Estimated by a model fitted to DFT

cubic BP(111)B/rhombohedral RbLaO$_2$(0001) stack / ML-r2SCAN+rVV10 / work of separation: 0.63 J/m²